Surrogate-model predictions for real and hypothetical materials (not simulated directly):

KTlSiTe<sub>2</sub>S(010) surface (space group C2/m, No. 12)
functional: ML-r2SCAN
E<sub>surf</sub>: 0.13 J m⁻²

ZrSi<sub>2</sub> (space group Fddd, No. 70), Si vacancy diffusion, path: the easiest
functional: ML-r2SCAN on a learned potential's paths
activation energy for migration: 0.33 eV

Zr<sub>3</sub>Sr on top of amorphous ZrO<sub>2</sub>
functional: ML-r2SCAN
remark: a learned potential made the glass; this method failed a lab check
effective gate work function φ<sub>m</sub>,eff: 3.55 eV

junction between SrSnO<sub>3</sub> and YLuO<sub>3</sub> (substrate: K<sub>0.5</sub>Ag<sub>0.5</sub>Ta<sub>0.75</sub>Sb<sub>0.25</sub>O<sub>3</sub>(001))
functional: an ML model of a dielectric-dependent hybrid + spin-orbit coupling
remark: this method failed a lab check
VBO (SrSnO<sub>3</sub> relative to YLuO<sub>3</sub>): -1.28 eV

HfTi<sub>2</sub>Ga<sub>2</sub>(101) surface (space group P4/mbm, No. 127)
functional: ML-r2SCAN
work function φ: 4.00 eV

Pb (100)/1L SnSe<sub>2</sub> junction
functional: ML-r2SCAN+rVV10 with HSE06 band edges
remark: this method failed a lab check
Schottky barrier to the conduction band: 0.06 eV

EuGaGe (space group Cmcm), (010) surface
functional: ML-r2SCAN
E<sub>surf</sub>: 0.73 J m⁻²

Sc<sub>3</sub>Al on top of amorphous SiO<sub>2</sub>
functional: ML-r2SCAN
remark: a learned potential made the glass
unrelaxed work of separation: 3.43 J m⁻²

Pd<sub>2</sub>Te<sub>3</sub> (space group R-3m, No. 166), paired Pd-on-Te and Te-on-Pd antisites, charge: 0
functional: ML-r2SCAN+rVV10
close anti-site pair energy: 1.89 eV

MgF<sub>2</sub> (110) (P4<sub>2</sub>/mnm) with a ThN (100) (Fm-3m) overlayer
functional: ML-r2SCAN+rVV10 with HSE06 band edges
remark: this method failed a lab check
Schottky barrier to the conduction band: 1.39 eV

film of ZnSiAs<sub>2</sub> (101) (I-42d) on PbBi<sub>2</sub>S<sub>4</sub> (001) (Pnma), coincidence cell 3
functional: ML-r2SCAN+rVV10 with HSE06 band edges
VBO (ZnSiAs<sub>2</sub> relative to PbBi<sub>2</sub>S<sub>4</sub>): 0.97 eV

Mg (0001) on quartz-structured GeO<sub>2</sub> (0001)
functional: ML-r2SCAN+rVV10
remark: this method failed a lab check
separation work: 1.45 J m⁻²